{"compound": "Nb4In2CN", "space_group": "P-3m1", "system": "(10-12) surface", "method": "ML-r²SCAN", "specific surface energy [J m-2]": 1.89}
{"compound": "monoclinic SrCaLaSbO6", "space_group": "Pc", "method": "ML-r²SCAN", "bulk modulus K [GPa]": 131}
{"compound": "Pd(001) on GaPO4(01−12) (berlinite structure)", "method": "ML-r²SCAN+rVV10", "remark": "this method failed a lab check", "work of separation [J m-2]": 0.93}
{"compound": "orthorhombic Cd3SeS2", "space_group": "Fdd2", "system": "indium substituting for cadmium", "method": "ML-HSE06", "remark": "further charges may be stable", "charge-state transition level (+/0) referenced to the VBM [eV]": 1.87}
{"compound": "monoclinic Mg2Pd3Te8", "space_group": "C2/m", "method": "ML-HSE06", "predicted VBM–CBM gap [eV]": 0.00}
{"compound": "a-SiO2/a-HfO2 (oxide layer: 50% Dy + 50% Ra)", "method": "ML-r²SCAN", "remark": "a learned potential made the glass; this method failed a lab check; the HfO2 is largely crystalline", "ΔV_th [V]": -0.767}
{"compound": "Fdd2 Ba3P4(010)/C2/m Lu2Si2O7(110) heterojunction", "method": "ML-r²SCAN+rVV10 with HSE06 band edges", "valence band offset E_v(Ba3P4) − E_v(Lu2Si2O7) [eV]": 4.19}
{"compound": "tetragonal Mg2Pd8P", "space_group": "P4/mmm", "method": "ML-r²SCAN", "unscreened plasma frequency [eV]": 4.25}
{"compound": "Cr in Cu at 900 K", "method": "ML-r²SCAN", "grain boundary segregation free energy [eV]": -0.30}
{"compound": "hexagonal Ca5As3H", "space_group": "P63/mcm", "system": "(0001) facet, from the bulk band edges", "method": "ML-HSE06", "ionization energy [eV]": 2.36}
{"compound": "rhombohedral DyCu3Ge2S5", "space_group": "R-3", "system": "sulfur-on-dysprosium antisite", "method": "ML-HSE06", "remark": "further charges may be stable; 4f levels left out", "charge-state transition level (+/0) referenced to the VBM [eV]": 0.19}
{"compound": "orthorhombic IrAsS", "space_group": "Pbca", "system": "chlorine substituting for sulfur", "method": "ML-r²SCAN with HSE06 band edges", "remark": "further charges may be stable", "charge-state transition level (+/0) referenced to the VBM [eV]": 1.85}
{"compound": "Ni2Ge on AlGaN2(000-1)", "method": "ML-r²SCAN", "areal energy density of the interface [J m-2]": 2.14}
{"compound": "Pnnm Bi2O2S(110)/Fdd2 Sr3As4(010) heterojunction, lattice match 2", "method": "ML-r²SCAN+rVV10 with HSE06 band edges", "valence band offset E_v(Bi2O2S) − E_v(Sr3As4) [eV]": -1.28}
{"compound": "1L-PdSe2 contacted by NiTe2", "method": "ML-r²SCAN+rVV10", "unrelaxed W_sep [J m-2]": 0.32}
{"compound": "Cu3Au(111) on HfO2(111) (baddeleyite structure)", "method": "ML-r²SCAN+rVV10 with HSE06 band edges", "barrier height Φ_Bn [eV]": 1.92}